Within ML-TASK, GaHfF7 (No. 2) is found to have an estimated band-gap energy of 7.68 eV.
Within ML-DFT (r2SCAN), CdInGaO4 (No. 63) is found to have an estimated band-gap energy of 1.29 eV.
Within ML-DFT (r2SCAN), ScNb2Ga2 (No. 127) is found to have an estimated band-gap energy of 0.00 eV.
Within ML-DFT (r2SCAN), CrMoGa3 (No. 194) is found to have an estimated band-gap energy of 0.00 eV.
TiSnSi2Se6 (No. 163) was studied in ML-r2SCAN+rVV10, where its estimated band-gap energy equals 0.55 eV.
Within ML-DFT (r2SCAN), TiPd5 (No. 140) is found to have an estimated band-gap energy of 0.00 eV.
Li6Al4In8S21 (No. 52) was studied in ML-DFT (r2SCAN), where its estimated band-gap energy equals 2.38 eV.
Within ML-DFT (r2SCAN), ordered AuCd0.5Zn0.5 (No. 123) is found to have an estimated band-gap energy of 0.00 eV.
Within ML-DFT (r2SCAN), Ac2Pb(TeO3)2 (No. 166) is found to have an estimated band-gap energy of 2.34 eV.
Y2Rh3Ga5 (Ibam) was studied in ML-DFT (r2SCAN), where its estimated band-gap energy equals 0.00 eV.
Mn2TiS4 (No. 163) was studied in ML-DFT (r2SCAN), where its estimated band-gap energy equals 0.06 eV.
Y4IrPd3 (No. 25) was studied in ML-DFT (r2SCAN), where its estimated band-gap energy equals 0.00 eV.